copper sulfate (P2_1/m) | ML-r2SCAN+U | gap to the next-higher conduction band in the same spin channel: 0.01 eV
VAl2S4 (I4_1/acd) | ML-r2SCAN+rVV10 | gap to the next-higher conduction band in the same spin channel: 0.05 eV